ML estimates for known or invented materials (not simulated directly):

crystal, symmetry, case, method, E_surf [J/m²]
Ag₂Mg₂Y, "I4/mmm, no. 139", (100) slab, ML-DFT-r2SCAN, 1.0
AlMn₃Mo₂W, "P4/mmm, no. 123", (112) slab, ML-DFT-r2SCAN, 2.5
GeSeTe, "Cc, no. 9", (010) slab, ML-DFT-r2SCAN, 0.3
Be₁₇Mo₂, "R3̄m, no. 166", (011̄8) slab, ML-DFT-r2SCAN, 2.7
Ni₂Cu₄Fe₃Th, "F4̄3m, no. 216", (111) slab, ML-DFT-r2SCAN, 1.7
PdNi₂O₄, "Imma, no. 74", (121) slab, ML-r²SCAN+rVV10, 1.7
CaSrRb₂I₆, "Pccm, no. 49", (010) slab, ML-DFT-r2SCAN, 0.2
InYO₃, "Pnma, no. 62", (013) slab, ML-r²SCAN+rVV10, 1.6
GaSc₃N, "Cmcm, no. 63", (011) slab, ML-DFT-r2SCAN, 1.5
Bi₂CaO₄, "C2/c, no. 15", (312̄) slab, ML-r²SCAN+U, 0.4
BaY3, C2/m, (201) surface, ML-DFT-r2SCAN, 0.6
Ag3SF2, Immm, (100) surface, ML-r²SCAN+rVV10, 0.5